Ni<sub>3</sub>Ti–ZrO<sub>2</sub> interface
functional: ML-DFT-r2SCAN
remark: a learned potential made the glass; this method failed a lab check
effective work function: 4.15 eV

amorphous Ba-Al-Si-O (cation ratio Ba:Al:Si = 54:30:16)
functional: ML-r²SCAN+rVV10
remark: a learned potential made the glass
density: 4.52 g/cm³

amorphous Si87Mg13 oxynitride with 84% N
functional: ML-r²SCAN+rVV10
remark: a learned potential made the glass
formation energy: -1.36 eV/atom

MoTe<sub>2</sub> monolayer/TaS<sub>2</sub> interface
functional: ML-r²SCAN+rVV10
unrelaxed work of separation: 0.36 J/m²